Q: What does ML-r²SCAN give for SnLa2 (I4/mmm)?
A: The ε2^inter(0.75 eV) is 31.7.

Q: What does ML-r²SCAN give for Rh4Zr3Ba (R-3m)?
A: The ε2^inter(0.75 eV) is 41.5.

Task: estimate the ML-r²SCAN result for SnY6Te2S3 (C2/m).
Answer: ε2^inter(0.75 eV) 22.8

Task: estimate the ML-r²SCAN result for FePd5Sn (Cmmm).
Answer: ε2^inter(0.75 eV) 50.3

Task: estimate the ML-r²SCAN result for Ir2MnSc3 (Cmmm).
Answer: ε2^inter(0.75 eV) 48.9

Q: What does ML-r²SCAN give for AuCaSb2 (P4/nmm)?
A: The ε2^inter(0.75 eV) is 55.

Task: estimate the ML-r²SCAN result for InNiLa (P-62m).
Answer: ε2^inter(0.75 eV) 36.6

Q: What does ML-r²SCAN give for Ni5SrGe3 (Cmcm)?
A: The ε2^inter(0.75 eV) is 50.4.

Task: estimate the ML-r²SCAN result for AuAlRhSc (Pmmm).
Answer: ε2^inter(0.75 eV) 35.7

Task: estimate the ML-r²SCAN+rVV10 result for Ca2Li2Sb2P (I4/mmm).
Answer: ε2^inter(0.75 eV) 5.5

Task: estimate the ML-r²SCAN result for Pd10Mo2Ga2CaSr2 (P-1).
Answer: ε2^inter(0.75 eV) 41.7

Q: What does ML-r²SCAN give for LaPd3Re2 (R-3m)?
A: The ε2^inter(0.75 eV) is 54.

Q: What does ML-r²SCAN+U give for CoCu3F7 (R-3m)?
A: The ε2^inter(0.75 eV) is 0.87.

Q: What does ML-r²SCAN+rVV10 give for Li2CaScPoBi2 (I4/mmm)?
A: The ε2^inter(0.75 eV) is 8.4.

Q: What does ML-r²SCAN give for ordered La2Al0.25In0.75Ag2 (Cmme)?
A: The ε2^inter(0.75 eV) is 48.5.

Q: What does ML-r²SCAN give for Ta5Ru (C2/m)?
A: The ε2^inter(0.75 eV) is 47.3.

Task: estimate the ML-r²SCAN result for Mo3TlSr3O12 (F-43m).
Answer: ε2^inter(0.75 eV) 1.28

Q: What does ML-r²SCAN give for Zn8As (I4/mmm)?
A: The ε2^inter(0.75 eV) is 108.

Q: What does ML-r²SCAN give for Zn2Pd4ZrP (P4/mmm)?
A: The ε2^inter(0.75 eV) is 31.7.

Task: estimate the ML-r²SCAN result for GaRu2B2 (I4/mmm).
Answer: ε2^inter(0.75 eV) 8.2

Q: What does ML-r²SCAN give for Au2YLaCa7 (Cm)?
A: The ε2^inter(0.75 eV) is 48.8.

Q: What does ML-r²SCAN give for Ta3Th (P63/mmc)?
A: The ε2^inter(0.75 eV) is 73.

Q: What does ML-r²SCAN give for Sc2Ni9Cu (P4/mmm)?
A: The ε2^inter(0.75 eV) is 54.

Task: estimate the ML-r²SCAN result for Au13Ga3Zn6Sr9Ba (P31m).
Answer: ε2^inter(0.75 eV) 45.6

Task: estimate the ML-r²SCAN result for barium nitride (Ba3N2) (P-3m1).
Answer: ε2^inter(0.75 eV) 3.41

Task: estimate the ML-r²SCAN result for SrYCo (P21/m).
Answer: ε2^inter(0.75 eV) 32.1

Task: estimate the ML-r²SCAN result for YAl (Pbcm).
Answer: ε2^inter(0.75 eV) 47.0

Q: What does ML-r²SCAN give for BaGe2 (P63/mmc)?
A: The ε2^inter(0.75 eV) is 14.0.

Q: What does ML-r²SCAN give for AuCaN (P42/mmc)?
A: The ε2^inter(0.75 eV) is 7.2.

Q: What does ML-r²SCAN give for InCu2Au5Sc2 (P4/mbm)?
A: The ε2^inter(0.75 eV) is 60.

Q: What does ML-r²SCAN give for TlCaSe2 (P4/nmm)?
A: The ε2^inter(0.75 eV) is 1.90.

Task: estimate the ML-r²SCAN result for Sn4PbAg3Ca2 (P-4m2).
Answer: ε2^inter(0.75 eV) 32.7